Estimated by a model fitted to DFT

estimated r2SCAN+rVV10 gives I4/mmm HfH2(112) on Pmc21 AlGaN2(010) [wurtzite (10-10)] (remark: this method failed a lab check: work of separation) a work of separation of 3.22 J/m².